Estimated by a model fitted to DFT

Task: estimate the ML-estimated HSE06 result for the As-on-N substitution paired with the F-on-N substitution at nearest-neighbour distance in wurtzite GaN.
Answer: energy released by the reaction As_N(0) + F_N(+2) → As_N–F_N(+2) 0.21 eV

Q: What does ML-HSE06 give for F at a site normally held by O directly beside a single N interstitial in bixbyite Y2O3?
A: The reaction energy gain for F_O(+1) + N_i(-1) → F_O–N_i(0) is 0.73 eV.

Task: estimate the estimated HSE06 result for the first-neighbour pair formed by one Al atom in place of a host Ca atom and Zr occupying one Ca site in fluorite CaF2.
Answer: binding energy (positive if they attract) (Al_Ca(+1) + Zr_Ca(+1) → Al_Ca–Zr_Ca(+2)) 0.08 eV

Task: estimate the ML-predicted HSE06 result for substitutional Ta on the Hf sublattice next to Ta in place of one Hf atom in Hf0.5Zr0.5O2 in hafnia's polar orthorhombic form, with Hf and Zr in alternate (001) planes.
Answer: energy gain upon Ta_Hf(-1) + Ta_Hf(0) → Ta_Hf–Ta_Hf(-1) 0.28 eV

Task: estimate the surrogate HSE06 result for a missing Si atom beside Hf in place of one Si atom in diamond cubic Si [Fd-3m].
Answer: binding energy associated with Hf_Si(0) + v_Si(0) → Hf_Si–v_Si(0) 1.63 eV

Q: What does ML-HSE06 give for a nearest-neighbor pair of interstitial Ni and Sc substituting for C in 3C-SiC?
A: The energy lowering upon pairing, Sc_C(-1) + Ni_i(0) → Sc_C–Ni_i(-1) is 0.62 eV.

Task: estimate the estimated HSE06 result for the 1NN complex of one C atom in an interstitial position with Al substituting for Zn in wurtzite ZnO [P63mc].
Answer: binding energy (Fermi level at the valence band's top) -1.2 eV

Task: estimate the ML-HSE06 result for the nearest-neighbour pair of the V_Ga defect and a single P atom replacing O in monoclinic Ga2O3.
Answer: binding energy at E_F = the host's own trapped hole's level 6.76 eV

Q: What does ML-predicted HSE06 give for the Bi_Si-Cu_i pair in zinc-blende SiGe (an ordered alloy)?
A: The charge-conserving binding energy for Bi_Si(+1) + Cu_i(-1) → Bi_Si–Cu_i(0) is 0.62 eV.

Q: What does ML-HSE06 give for the Ni_B-N_i pair in cubic BAs?
A: The energy gain upon Ni_B(0) + N_i(-1) → Ni_B–N_i(-1) is 0.66 eV.

Task: estimate the ML-estimated HSE06 result for a vacancy of O next to interstitial Li in bixbyite In2O3 [Ia-3].
Answer: neutral complex dissociation energy -0.02 eV

Task: estimate the estimated HSE06 result for Cd occupying one Si site and the S_O substitutional defect on neighbouring sites in α-quartz SiO2 [P3221].
Answer: binding energy (positive if they attract) (Cd_Si(0) + S_O(0) → Cd_Si–S_O(0)) 3.96 eV

Task: estimate the ML-estimated HSE06 result for one Zr atom in place of a host W atom immediately neighbouring substitutional Ta on the W site in 2H-WS2 [P63/mmc].
Answer: reaction energy gain for Ta_W(-1) + Zr_W(-1) → Ta_W–Zr_W(-2) -0.53 eV

Q: What does estimated HSE06 give for a nearest-neighbor pair of substitutional Sr on the Sc sublattice and a Be atom occupying a Sc site in bixbyite Sc2O3?
A: The binding energy for Be_Sc(-1) + Sr_Sc(-1) → Be_Sc–Sr_Sc(-2) is 0.27 eV.

Q: What does ML-HSE06 give for a complex of H occupying one C site and a single Pd atom replacing C at nearest-neighbour separation in C [Fd-3m]?
A: The binding energy (positive if they attract) (H_C(-1) + Pd_C(-1) → H_C–Pd_C(-2)) is 3.99 eV.

Task: estimate the surrogate HSE06 result for a vacancy of Te next to interstitial K in zinc-blende ZnTe.
Answer: binding energy associated with v_Te(0) + K_i(+1) → v_Te–K_i(+1) 0.5 eV

Q: What does surrogate HSE06 give for a complex of iron at an aluminum site and gallium in place of one aluminum atom in alpha-Al2O3 [R-3c]?
A: The binding energy associated with Fe_Al(-1) + Ga_Al(-2) → Fe_Al–Ga_Al(-3) is -0.44 eV.

Task: estimate the ML-HSE06 result for one N atom in place of a host O atom and Sc at a site normally held by Ce side by side in fluorite CeO2.
Answer: fixed-charge binding energy (q = +2) 1.47 eV

Q: What does ML-predicted HSE06 give for one B atom in place of a host In atom in the first coordination shell of an interstitial Cr atom in zinc-blende InP?
A: The stabilization energy of the pair in B_In(0) + Cr_i(0) → B_In–Cr_i(0) is 0.29 eV.

Task: estimate the ML-HSE06 result for a Be atom occupying a B site paired with S at a N site in h-BN [P63/mmc].
Answer: binding energy for E_F pinned at mid-gap 1.72 eV

Q: What does ML-estimated HSE06 give for the nearest-neighbour configuration of Ti substituting for La and one As atom in place of a host Al atom in rhombohedral LaAlO3 [R-3c]?
A: The reaction energy gain for As_Al(0) + Ti_La(0) → As_Al–Ti_La(0) is 0.45 eV.

Task: estimate the ML-estimated HSE06 result for the H_i defect directly beside a single Sn atom replacing Mg in rock-salt MgO.
Answer: Fermi-level-dependent binding energy at mid-gap -0.87 eV

Task: estimate the estimated HSE06 result for a Na_Hf substitution paired with Si replacing a Hf atom in monoclinic HfO2 [P21/c].
Answer: binding energy (attraction positive) for Na_Hf(-1) + Si_Hf(0) → Na_Hf–Si_Hf(-1) 1.46 eV

Task: estimate the ML-estimated HSE06 result for Ga substituting for Zr with Mn at a site normally held by Zr as its nearest neighbour in monoclinic ZrO2.
Answer: Fermi-level-dependent binding energy at the conduction band's bottom -0.24 eV